Learned estimates of DFT results

When CuZn(110) on Li2O(110) (antifluorite structure) is calculated with ML-r2SCAN+rVV10 (remark: this method failed a lab check), the interface separation energy is 1.03 J/m2.
When Pd(111) on YB-ended YB2(11−21) (aluminium diboride structure) is calculated with ML-r2SCAN+rVV10 (remark: this method failed a lab check), the interface separation energy is 4.04 J/m2.
We ran ML-r2SCAN+rVV10 on CoAl(110) on V2C(110) (ζ-Fe2N structure) (remark: this method failed a lab check) and found that its interface separation energy is 3.84 J/m2.
When Ta-terminated Ta2B(001) covered by Rh(001) is calculated with ML-r2SCAN+rVV10 (remark: this method failed a lab check), the interface separation energy is 6.35 J/m2.
We ran ML-r2SCAN+rVV10 on WO3(−101) covered by Pb(001) (remark: this method failed a lab check) and found that its interface separation energy is 0.53 J/m2.
When Sn-terminated CaSnO3(010) covered by Ag(001) is calculated with ML-r2SCAN+rVV10 (remark: this method failed a lab check), the interface separation energy is 1.25 J/m2.
We ran ML-r2SCAN+rVV10 on ZnWO4(010) covered by Rh(111) (remark: this method failed a lab check) and found that its interface separation energy is 1.16 J/m2.
When NiGe(011) covered by Ta(110) is calculated with ML-r2SCAN+rVV10 (remark: this method failed a lab check), the interface separation energy is 3.63 J/m2.
We ran ML-r2SCAN+rVV10 on W(110) on Hf-ended HfB2(0001) (aluminium diboride structure) (remark: this method failed a lab check) and found that its interface separation energy is 5.41 J/m2.
We ran ML-r2SCAN+rVV10 on MoSi2(110) covered by Mo(110) (remark: this method failed a lab check) and found that its interface separation energy is 4.92 J/m2.
We ran ML-r2SCAN+rVV10 on Sb2O3(100) covered by V(110) (remark: this method failed a lab check) and found that its interface separation energy is 1.42 J/m2.
When SrF2(111) covered by Ir(001) is calculated with ML-r2SCAN+rVV10 (remark: this method failed a lab check), the interface separation energy is 0.58 J/m2.
When CaMoO4(001) covered by Ir(001) is calculated with ML-r2SCAN+rVV10 (remark: this method failed a lab check), the interface separation energy is 1.12 J/m2.
We ran ML-r2SCAN+rVV10 on ScN(001) covered by TiAl(101) (remark: this method failed a lab check) and found that its interface separation energy is 1.60 J/m2.
We ran ML-r2SCAN+rVV10 on Os(0001) on O-ended PdCoO2(0001) (delafossite structure) (remark: this method failed a lab check) and found that its interface separation energy is 3.42 J/m2.
When HfSi2(101) covered by CuZn(110) is calculated with ML-r2SCAN+rVV10 (remark: this method failed a lab check), the interface separation energy is 2.51 J/m2.
When VN(110) covered by Sr(111) is calculated with ML-r2SCAN+rVV10 (remark: this method failed a lab check), the interface separation energy is 2.35 J/m2.
When MgGa2O4(001) covered by Ir(001) is calculated with ML-r2SCAN+rVV10 (remark: this method failed a lab check), the interface separation energy is 1.25 J/m2.
When Os(0001) on CaWO4(112) (scheelite structure) is calculated with ML-r2SCAN+rVV10 (remark: this method failed a lab check), the interface separation energy is 0.91 J/m2.
When Cu(001) on NaTaO3(010) (orthorhombic perovskite structure) is calculated with ML-r2SCAN+rVV10 (remark: this method failed a lab check), the interface separation energy is 0.65 J/m2.
When MgCO3(10−14) covered by Pt(111) is calculated with ML-r2SCAN+rVV10 (remark: this method failed a lab check), the interface separation energy is 0.57 J/m2.
When Mo2C(101) covered by Ru(0001) is calculated with ML-r2SCAN+rVV10 (remark: this method failed a lab check), the interface separation energy is 4.55 J/m2.
When AgMg(110) on ZrO2(001) (baddeleyite structure) is calculated with ML-r2SCAN+rVV10 (remark: this method failed a lab check), the interface separation energy is 1.30 J/m2.
We ran ML-r2SCAN+rVV10 on Al-terminated AlB2(10−14) covered by TiN(001) (remark: this method failed a lab check) and found that its interface separation energy is 1.59 J/m2.